# Predictions of a model fitted to DFT for materials that may not exist (not simulated directly)

When amorphous SiO2/HfO2 with an oxide layer of 75% Ce and 25% Dy is calculated with ML-r²SCAN (remark: a learned potential made the glass; this method failed a lab check; the HfO2 is largely crystalline), the shift in threshold voltage is -0.46 V. When amorphous SiO2/HfO2 with a mixed-oxide dipole layer (75% Al, 25% U) is calculated with ML-r²SCAN (remark: a learned potential made the glass; this method failed a lab check; the HfO2 is largely crystalline), the shift in threshold voltage is 0.09 V. When amorphous SiO2/HfO2 with a mixed-oxide dipole layer (50% Ce, 50% W) is calculated with ML-r²SCAN (remark: a learned potential made the glass; this method failed a lab check; the HfO2 is largely crystalline), the shift in threshold voltage is -0.47 V. When the a-SiO2/a-HfO2 interface with ScO_x interlayer (Sc dose 10.9×10¹⁴ cm⁻²) is calculated with ML-r²SCAN (remark: a learned potential made the glass; this method failed a lab check; the HfO2 is largely crystalline), the shift in threshold voltage is -0.12 V. We ran ML-r²SCAN on amorphous SiO2/HfO2 with a mixed-oxide dipole layer (50% Ti, 50% Tc) (remark: a learned potential made the glass; this method failed a lab check; the HfO2 is largely crystalline) and found that its shift in threshold voltage is -0.22 V. We ran ML-r²SCAN on amorphous SiO2/HfO2 with a mixed-oxide dipole layer (75% Cs, 25% P) (remark: a learned potential made the glass; this method failed a lab check; the HfO2 is largely crystalline) and found that its shift in threshold voltage is -1.81 V. When amorphous SiO2/HfO2 with a mixed-oxide dipole layer (75% B, 25% Y) is calculated with ML-r²SCAN (remark: a learned potential made the glass; this method failed a lab check; the HfO2 is largely crystalline), the shift in threshold voltage is -0.23 V. When amorphous SiO2/HfO2 with an oxide layer of 75% Ce and 25% Ta is calculated with ML-r²SCAN (remark: a learned potential made the glass; this method failed a lab check; the HfO2 is largely crystalline), the shift in threshold voltage is -0.47 V. We ran ML-r²SCAN on amorphous SiO2/HfO2 with a mixed-oxide dipole layer (75% Gd, 25% Ca) (remark: a learned potential made the glass; this method failed a lab check; the HfO2 is largely crystalline) and found that its shift in threshold voltage is -0.59 V. We ran ML-r²SCAN on amorphous SiO2/HfO2 with a mixed-oxide dipole layer (75% V, 25% Li) (remark: a learned potential made the glass; this method failed a lab check; the HfO2 is largely crystalline) and found that its shift in threshold voltage is -0.52 V. We ran ML-r²SCAN on amorphous SiO2/HfO2 with a mixed-oxide dipole layer (50% Mg, 50% Yb) (remark: a learned potential made the glass; this method failed a lab check; the HfO2 is largely crystalline) and found that its shift in threshold voltage is -0.31 V. We ran ML-r²SCAN on amorphous SiO2/HfO2 with a mixed-oxide dipole layer (50% Ga, 50% Bi) (remark: a learned potential made the glass; this method failed a lab check; the HfO2 is largely crystalline) and found that its shift in threshold voltage is -0.38 V. When amorphous SiO2/HfO2 with a mixed-oxide dipole layer (75% Nd, 25% P) is calculated with ML-r²SCAN (remark: a learned potential made the glass; this method failed a lab check; the HfO2 is largely crystalline), the shift in threshold voltage is -0.49 V. When amorphous SiO2/HfO2 with an oxide layer of 50% La and 50% Tm is calculated with ML-r²SCAN (remark: a learned potential made the glass; this method failed a lab check; the HfO2 is largely crystalline), the shift in threshold voltage is -0.46 V. When amorphous SiO2/HfO2 with a mixed-oxide dipole layer (75% Zr, 25% Ba) is calculated with ML-r²SCAN (remark: a learned potential made the glass; this method failed a lab check; the HfO2 is largely crystalline), the shift in threshold voltage is -0.53 V. When amorphous SiO2/HfO2 with a mixed-oxide dipole layer (50% Sn, 50% In) is calculated with ML-r²SCAN (remark: a learned potential made the glass; this method failed a lab check; the HfO2 is largely crystalline), the shift in threshold voltage is -0.08 V. We ran ML-r²SCAN on amorphous SiO2/HfO2 with a mixed-oxide dipole layer (75% Ti, 25% Ge) (remark: a learned potential made the glass; this method failed a lab check; the HfO2 is largely crystalline) and found that its shift in threshold voltage is -0.08 V. We ran ML-r²SCAN on amorphous SiO2/HfO2 with an oxide layer of 75% Zr and 25% Ac (remark: a learned potential made the glass; this method failed a lab check; the HfO2 is largely crystalline) and found that its shift in threshold voltage is -0.27 V. When amorphous SiO2/HfO2 with an oxide layer of 50% La and 50% Tb is calculated with ML-r²SCAN (remark: a learned potential made the glass; this method failed a lab check; the HfO2 is largely crystalline), the shift in threshold voltage is -0.54 V. We ran ML-r²SCAN on amorphous SiO2/HfO2 with an oxide layer of 75% Pm and 25% Mg (remark: a learned potential made the glass; this method failed a lab check; the HfO2 is largely crystalline) and found that its shift in threshold voltage is -0.52 V. We ran ML-r²SCAN on amorphous SiO2/HfO2 with a mixed-oxide dipole layer (50% Lu, 50% Sn) (remark: a learned potential made the glass; this method failed a lab check; the HfO2 is largely crystalline) and found that its shift in threshold voltage is -0.13 V. When amorphous SiO2/HfO2 with a mixed-oxide dipole layer (75% Al, 25% Mo) is calculated with ML-r²SCAN (remark: a learned potential made the glass; this method failed a lab check; the HfO2 is largely crystalline), the shift in threshold voltage is 0.13 V. We ran ML-r²SCAN on amorphous SiO2/HfO2 with a mixed-oxide dipole layer (50% P, 50% Zr) (remark: a learned potential made the glass; this method failed a lab check; the HfO2 is largely crystalline) and found that its shift in threshold voltage is -0.29 V. We ran ML-r²SCAN on amorphous SiO2/HfO2 with an oxide layer of 75% Y and 25% Nb (remark: a learned potential made the glass; this method failed a lab check; the HfO2 is largely crystalline) and found that its shift in threshold voltage is -0.28 V.